ML estimates for possibly hypothetical materials

With ML-HSE06 + SOC, we obtain for the InAs/CdSe0.25S0.75 heterojunction, strained to In0.875Al0.125As (001) (remark: this method failed a lab check) a ΔEc (CdS0.75Se0.25 relative to InAs) of 0.34 eV.
With ML-r2SCAN+rVV10, we obtain for Rh(001) on top of Y-terminated YB2(11−21) (aluminium diboride structure) (remark: this method failed a lab check) a work of separation of 4.10 J/m2.
With ML-r2SCAN meta-GGA, we obtain for the (10-13) surface of trigonal Lu3Sb2Te (P-3m1, trigonal) a vacuum work function of 3.43 eV.
With ML-r2SCAN, quasi-harmonic to first order, we obtain for rhombohedral hafnium aluminum carbide Hf2Al4C5 (R-3m, rhombohedral) a r²SCAN orientation-averaged coefficient of linear thermal expansion at 300 K of 5.8 ppm/K.
Calculations on Cu alloyed with Au (T = 400 K) with ML-r2SCAN meta-GGA yield a grain boundary segregation free energy of -0.34 eV.
Calculations on monoclinic HgRb2S3SnTe (P21, monoclinic) with ML-r2SCAN+rVV10 yield a bulk modulus K of 19.5 GPa.
With ML-r2SCAN+rVV10 with HSE06 band edges, we obtain for As_Si in monoclinic S6SiZn4 (Cc, monoclinic) (remark: further charges may be stable) a transition level ε(0/-1) measured from the VBM of 2.05 eV.
Calculations on rhombohedral CN3Zr6 (R3, rhombohedral) with ML-HSE06 hybrid DFT yield an estimated energy gap of 0.00 eV.
Calculations on orthorhombic BaBeSe4Si (P21212, orthorhombic) with ML-r2SCAN meta-GGA yield a r2SCAN electronic dielectric constant of 5.22.
Calculations on tetragonal CdSe2SnTe2Zn (I-4, tetragonal) with ML-r2SCAN+rVV10 yield a mean κ_lat at 300 K with no phonon–isotope scattering (r2SCAN phonon BTE) of 3.7 W/(m K).
With ML-r2SCAN with HSE06 band edges, we obtain for V_S in rhombohedral rubidium platinum sulfide RbPt2S3 (R-3m, rhombohedral) (remark: further charges may be stable) a transition level ε(0/-1) measured from the VBM of 1.95 eV.
Calculations on the (101) surface of orthorhombic CuPtS3Sb (P212121, orthorhombic) with ML-r2SCAN meta-GGA yield an ionization potential of 5.13 eV.
Calculations on triclinic C12H12Cl2O4 (P-1, triclinic) with ML-HSE06 hybrid DFT yield an estimated energy gap of 3.92 eV.
With ML-r2SCAN+rVV10, we obtain for the HfTe3 bilayer (remark: this method failed a lab check) a work of separation of 0.381 J/m2.
Calculations on S75Ge17Sb8 glass with ML-r2SCAN with HSE06's shift (remark: a learned potential made the glass; this method failed a lab check) yield an estimated Tauc bandgap Eg of 2.28 eV.
With ML-r2SCAN meta-GGA, we obtain for monoclinic iron zinc aluminum oxide FeZn14AlO16 (P2/m, monoclinic) an ε_inf of 5.01.